Predictions of a model fitted to DFT for materials that may not exist (not first-principles results):

Task: estimate the ML-r2SCAN+rVV10 result for a-Y0.41Al0.24Lu0.22Hf0.13O1.565 (remark: a learned potential made the glass).
Answer: density 6.33 g/cm³

Task: estimate the ML-r2SCAN+rVV10 result for a-S61Sb39 (remark: a learned potential made the glass).
Answer: density 4.01 g/cm³